Surrogate-model predictions

zinc-blende GaAs (F-43m), Sn on Ga's site next to W on Ga's site / ML-HSE (remark: shallow levels aren't counted) / E(3+/2+) - E_VBM 0.09 eV
4H-silicon carbide (P6_3mc), C_i-As_C / ML-HSE / association energy for (As_C–C_i)′ formed from As_C• + C_i′′ (positive if bound) 1.04 eV
alpha-alumina, N_i-Si_Al / ML-predicted HSE (remark: shallow levels aren't counted) / E(0/2−) - E_VBM 6.93 eV
gallium antimonide-I, Te_Sb-Li_Ga / ML-predicted HSE / association energy for (Li_Ga–Te_Sb)′ formed from Li_Ga′′ + Te_Sb• (positive if bound) 0.81 eV
monoclinic HfO2 (P21/c), Ca on Hf's site next to interstitial Cr / estimated HSE / association energy for neutral pair from neutral constituents (positive if bound) 5.62 eV
2H-tungsten diselenide (P6_3/mmc), Nb_W-C_Se / estimated HSE / association energy for neutral pair from neutral constituents (positive if bound) -0.04 eV
monoclinic ZrO2 (P21/c), Al on Zr's site next to Na on Zr's site / ML-estimated HSE / association energy for neutral pair from neutral constituents (positive if bound) 1.87 eV
bixbyite yttrium oxide, Ga_Y-Cu_Y / surrogate HSE (remark: shallow levels aren't counted) / E_CBM - E(1+/0) 4.82 eV
alpha-quartz silica (P3_221), F_O-Cd_Si / ML-HSE / association energy for Fermi energy at mid-gap (positive if bound) 4.02 eV
zinc-blende ZnSe, H_i-Sc_Zn / estimated HSE / association energy for neutral pair from neutral constituents (positive if bound) 2.09 eV
wurtzite gallium nitride (P6_3mc), complex of vanadium at an interstitial site and interstitial N / ML-predicted HSE / association energy for (N_i–vanadium_i)•• formed from N_i× + vanadium_i•• (positive if bound) 2.23 eV
anatase titanium dioxide, Re_Ti-Nb_Ti / ML-predicted HSE (remark: shallow levels aren't counted) / E_CBM - E(2+/1+) 0.18 eV
HZO (Pc), Mg_Zr-Ag_Hf, an ordered alloy / surrogate HSE / association energy for (Ag_Hf–Mg_Zr)′′′′ formed from Ag_Hf′′ + Mg_Zr′′ (positive if bound) -0.24 eV
hexagonal La2O3 (P-3m1), Nb on La's site next to interstitial F / surrogate HSE (remark: shallow levels aren't counted) / E(1+/0) - E_VBM 3.76 eV
diamond-cubic silicon, diffusion of Si-site Cu via Si vacancies, -1 charge state / ML-HSE / migration barrier 1.38 eV
alpha-quartz germanium dioxide, Ta_Ge-Al_Ge / ML-predicted HSE / association energy for Fermi level at the host's own trapped hole's level (positive if bound) -0.23 eV
wurtzite aluminum nitride, W_Al-Ga_Al / ML-HSE / association energy for (Ga_Al–W_Al)× formed from Ga_Al× + W_Al× (positive if bound) -0.02 eV
rhombohedral lanthanum aluminate, N_i-Cr_i / ML-HSE (remark: shallow levels aren't counted) / E(3+/2+) - E_VBM 1.9 eV
rock-salt titanium nitride, diffusion of N-site Cd via N vacancies / estimated r²SCAN / migration barrier 3.42 eV
ordered zinc-blende InGaAs2, Sn_i migration, +4 charge state / surrogate HSE / migration barrier 1.55 eV
β-silicon nitride, Sc_Si-O_N / ML-estimated HSE (remark: shallow levels aren't counted) / E(2−/4−) - E_VBM 5.72 eV
B1 magnesium oxide, In_Mg-B_Mg / ML-HSE (remark: shallow levels aren't counted) / E(0/1−) - E_VBM 6.15 eV
β-Ga2O3 (C2/m), Cl on O's site next to interstitial Fe / surrogate HSE (remark: shallow levels aren't counted) / E(2+/1+) - E_VBM 3.25 eV
zinc-blende cadmium telluride, Si_Te-Br_Te / estimated HSE / association energy for (Br_Te–Si_Te)• formed from Br_Te• + Si_Te× (positive if bound) 0.27 eV